Estimates, from a fitted model

compound | ML-estimated formation enthalpy [eV/atom]
sodium tungsten fluoride (Na2WF6) | -2.8
cobalt arsenide (Co3As) | -0.14
intermetallic Y0.94Al0.06 | -0.12
PCl5 (phosphorus pentachloride) | -0.75
Fe2Sn3 | -0.01
silver antimonide (Ag2Sb) | 0.01
Ge3Bi7BrO16 | -1.5
rubidium rhenium sulfide (RbReS4) | -0.68